Machine-learning estimates, not calculations

4H-silicon carbide, complex of carbon-site tin and silicon on the carbon site
functional: surrogate DFT-HSE06
remark: shallow levels aren't counted
trap level E_t − E_v (+2/+1): 0.8 eV

bixbyite indium oxide, complex of interstitial fluorine and an oxygen vacancy
functional: estimated DFT-HSE06
remark: shallow levels aren't counted
trap level E_t − E_v (+2/+1): 0.15 eV

zinc-blende ZnSe, complex of zinc-site silicon and selenium-site chlorine
functional: estimated DFT-HSE06
remark: shallow levels aren't counted
trap level E_t − E_v (+3/+1): 1.21 eV

zinc-blende gallium arsenide, hafnium interstitial migration, charge state +4
functional: surrogate DFT-r2SCAN
migration barrier: 2.31 eV

theta-alumina, complex of interstitial beryllium and an oxygen vacancy
functional: surrogate DFT-HSE06
complex binding energy for V(O)^0 + Be(i)^+2 → (V(O)–Be(i))^+2 (positive if bound): 0.91 eV

monoclinic hafnium oxide, complex of hafnium-site magnesium and hafnium-site beryllium
functional: ML-estimated DFT-HSE06
complex binding energy for neutral pair from neutral constituents (positive if bound): 1.46 eV

zinc-blende boron arsenide, molybdenum interstitial migration, charge state +3
functional: ML-DFT-r2SCAN
migration barrier: 2.64 eV

diamond-cubic germanium, phosphorus interstitial migration, charge state -1
functional: ML-predicted DFT-r2SCAN
migration barrier: 0.69 eV